# ML estimates for materials that may not exist (not simulated directly)

| Crystal | Symmetry | Theory | λ × ρ0 [×10⁻¹⁶ Ω m²] |
|---|---|---|---|
| LaCoAl4Si2 | P4/mmm | ML-r²SCAN | 28.0 |